ML-r2SCAN meta-GGA gives monoclinic As2CoTaV2 (P21/m, #11) an elastic shear modulus of 94 GPa.
ML-r2SCAN meta-GGA predicts that the (10-14) surface of YFe2RuB2 (R-3m) has a surface energy γ of 2.20 J/m^2.
ML-r2SCAN+rVV10 predicts that the (001) surface of Cs2SrTa2O7 (I4/mmm) has an E_vac − E_VBM of 3.35 eV.
ML-GW (G₀W₀@r2SCAN) gives tetragonal Bi2ClInO4 (P4/mmm, #123) an estimated band-gap energy of 2.83 eV.